Learned estimates of DFT results for materials that may not exist (not simulated directly)

ML-DFT (r2SCAN) gives monoclinic KHoCr2O8 [No. 15] (evaluated at temperature T = 300 K) a Γ_4ph as a percentage of Γ_total for heat-carrying phonons of 19.
ML-DFT (r2SCAN) predicts that monoclinic Rb2H10C12N10O15 [No. 14] (evaluated at temperature T = 300 K) has a Γ_4ph as a percentage of Γ_total for heat-carrying phonons of 25.
ML-DFT (r2SCAN) gives tetragonal CaSn(AsO4)2 [No. 119] (evaluated at temperature T = 300 K) a Γ_4ph as a percentage of Γ_total for heat-carrying phonons of 9.
ML-r²SCAN+rVV10 gives rhombohedral Cs4CdBr6 [No. 167] (evaluated at temperature T = 300 K) a Γ_4ph as a percentage of Γ_total for heat-carrying phonons of 11.
ML-DFT (r2SCAN) gives tetragonal Sr3Ho2Lu4O12 [No. 113] (evaluated at temperature T = 300 K) a Γ_4ph as a percentage of Γ_total for heat-carrying phonons of 9.
ML-DFT (r2SCAN) predicts that BaMn4Nb2O9 [Pmm2] (at 300 K) has a Γ_4ph as a percentage of Γ_total for heat-carrying phonons of 9.
ML-r²SCAN+U predicts that triclinic Li2Ti3Se8 [No. 2] (evaluated at temperature T = 300 K) has a Γ_4ph as a percentage of Γ_total for heat-carrying phonons of 11.
ML-DFT (r2SCAN) gives monoclinic La2BiScO6 [No. 14] (evaluated at temperature T = 300 K) a Γ_4ph as a percentage of Γ_total for heat-carrying phonons of 12.